LiAmS2 (Pnma) by ML-r2SCAN meta-GGA → ρ × λ (best axis) 52 ×10⁻¹⁶ Ω m²
Mg6PtRu2O12Cl2 (P-3m1) by ML-r²SCAN shifted to the HSE06 gap → ideal solar conversion efficiency of a 0.5 micron thick PV cell without phonon-assisted absorption 8 %
K2Sn3HgSb3 (P-1) by ML-r²SCAN+rVV10 → vibrational Helmholtz free energy at 298 K -73 meV per atom
Sm2Cr2C3 (P6_3/mmc) by ML-r2SCAN meta-GGA (remark: 4f moments left out) → ferromagnetic stabilization energy relative to the lowest competing magnetic order -23 meV per magnetic atom
silver gallium ditelluride (AgGaTe2) (I-42d) by ML-r2SCAN meta-GGA → optical polarizability 22 Å³ per formula unit
HgEr5S6 (C2/m) by ML-r²SCAN+rVV10 → elastic constant C11 141 GPa
Al2SnOBr6 (P2_1/c) by ML-r²SCAN+rVV10 → universal anisotropy 1.1
NaCaTa2O6F (Imma) by ML-r²SCAN shifted to the HSE06 gap → static refractive index n(0) 1.9
VTaHg (P4/nmm) by ML-r2SCAN meta-GGA → maximum on-site magnetic moment 1.2 Bohr magnetons
Ba2PoCuO6 (C2/m) by ML-r²SCAN+U → separation between the lowest conduction band and the next one of the same spin 0.9 eV
Zn2Ge2AsP3 (C2) by ML-r2SCAN meta-GGA → infrared intensity sum 1743 km/mol
Cd2Mg3Sn3O12 (R3) by ML-r2SCAN meta-GGA → volume 12 Å3/atom
amorphous YInZrOx (Y:In:Zr = 70:24:6) by ML-r²SCAN with HSE06's shift (remark: a learned potential made the glass; this method failed a lab check) → refractive index (633 nm) 2.02
Ni4Zn3Si (Im-3m) by ML-r2SCAN meta-GGA → Pugh's ratio B/G 3.7
HfTi5N4 (I41md) by ML-r2SCAN meta-GGA → volume 12 Å3/atom
HfP7Ni8As8 (R3m) by ML-r2SCAN meta-GGA → maximum on-site magnetic moment 0.27 Bohr magnetons